Estimated by a model fitted to DFT

When ScPd₃(110) with a Nb₃Se₄(101̄0) overlayer is calculated with estimated r2SCAN+rVV10, the work of separation is 1.91 J/m². We ran estimated r2SCAN+rVV10 on Cmc21 Rb2S3(110) on C2/c BiVO4(110) and found that its work of separation is 0.48 J/m². We ran estimated r2SCAN+rVV10 on Fm-3m Th(111) on Fm-3m BaF2(110) (remark: this method failed a lab check: work of separation) and found that its work of separation is 0.68 J/m². We ran estimated r2SCAN+rVV10 on MgSiN₂(010) with a LaCuO₃(101̄4) overlayer (remark: this method failed a lab check: work of separation) and found that its work of separation is 2.17 J/m². We ran estimated r2SCAN+rVV10 on V₂MoO₈(010) with a ZrRh₃(110) overlayer (remark: this method failed a lab check: work of separation) and found that its work of separation is 3.06 J/m². When P4/mbm RbAlF4(100) on P-3m1 MgAl2C2(10-11) is calculated with estimated r2SCAN+rVV10, the work of separation is 0.69 J/m². When cubic GeTe(100) with a ThRh₃(111) overlayer is calculated with estimated r2SCAN+rVV10 (remark: this method failed a lab check: work of separation), the work of separation is 2.7 J/m². When Cd(0001)/HfN(110) is calculated with estimated r2SCAN+rVV10 (remark: this method has passed no lab check, and failed one on pairs that react), the work of separation is 2.12 J/m². When Zr₅Te₄(110) with an Au(111) overlayer is calculated with estimated r2SCAN+rVV10, the work of separation is 1.5 J/m². When I4/mmm NbPd3(101) on F-43m GaN(110) is calculated with estimated r2SCAN+rVV10 (remark: this method failed a lab check: work of separation), the work of separation is 4.09 J/m². When Pt3Sn(111) on IrO2(110) (rutile structure) is calculated with estimated r2SCAN+rVV10 (remark: this method has passed no lab check, and failed one on pairs that react), the work of separation is 2.26 J/m². When BeTe(110) with an YSi(001) overlayer is calculated with estimated r2SCAN+rVV10 (remark: this method failed a lab check: work of separation), the work of separation is 0.78 J/m².